{"compound": "BiSeBr bilayer", "method": "ML-r²SCAN+rVV10", "remark": "this method failed a lab check", "reversible work of separation per unit interface area [J/m²]": 0.233}
{"compound": "HfTiSbAs", "space_group": "P-6m2, no. 187", "system": "(11-23) surface", "method": "ML-r²SCAN+rVV10", "surface energy σ [J/m²]": 1.57}
{"compound": "Li2WCl6", "space_group": "R-3, no. 148", "method": "ML-HSE", "estimated E_g [eV]": 1.34}
{"compound": "a-Si24.7Sc7.2Mg3.9O64.2", "method": "an ML model of a learned potential", "specific mass [g/cc]": 2.52}
{"compound": "iron-boron amorphous alloy (94 at.% Fe and 6 at.% B)", "method": "ML-r²SCAN", "remark": "a learned potential made the glass; the modulus is about 15% above a fully relaxed glass's", "modulus of elasticity in tension [GPa]": 149}
{"compound": "I4/mcm TlInSe2(100) on P41212 SiO2(101)", "method": "ML-r²SCAN+rVV10 with HSE06 band edges", "valence band lineup (TlInSe2 measured from SiO2) [eV]": 3.70}
{"compound": "BaLuAuSe3", "space_group": "Cmcm, no. 63", "system": "(130) surface", "method": "an ML model of the study of adsorption in HSE06 (starting from r²SCAN's structures)", "oxygen adsorption energy calculated with the HSE06 hybrid functional [eV]": 1.53}
{"compound": "Tl12Sb4Se9S3", "space_group": "P3, no. 143", "method": "ML-r²SCAN+rVV10", "average electron effective mass [m0]": 0.37}
{"compound": "Y2Ag3Sn", "space_group": "Fmmm, no. 69", "method": "ML-PBEsol + spin-orbit coupling", "electrical resistivity at 300 K [μΩ cm]": 45.7}
{"compound": "ZnCo3Fe8O16", "space_group": "R3m, no. 160", "method": "ML-r²SCAN+U", "estimated E_g [eV]": 1.16}
{"compound": "amorphous Fe65B19Ti16", "method": "ML-r²SCAN", "remark": "a learned potential made the glass; the modulus is about 15% above a fully relaxed glass's", "modulus of elasticity in tension [GPa]": 159}
{"compound": "Na3VTe4", "space_group": "P-43m", "method": "ML-r²SCAN+rVV10", "average electron effective mass [m0]": 3.2}
{"compound": "SnCu3", "space_group": "Pm-3m, no. 221", "system": "(111) surface", "method": "ML-r²SCAN", "CH3 adsorption energy (r2SCAN) [eV]": 0.84}
{"compound": "La3Zn3Ge2", "space_group": "Cmcm, no. 63", "method": "ML-r²SCAN", "formation energy from the elements [eV/atom]": -0.65}
{"compound": "amorphous silicon-arsenic-selenium-sulfur (18 at.% Si, 42 at.% As, 4 at.% Se and 36 at.% S)", "method": "ML-r²SCAN+D3", "remark": "a learned potential made the glass", "formation energy per atom [eV/atom]": -0.24}
{"compound": "1L SnO supported on Os(10-10)", "method": "ML-r²SCAN+rVV10 with HSE06 band edges", "remark": "this method failed a lab check", "n-type Schottky barrier [eV]": 1.95}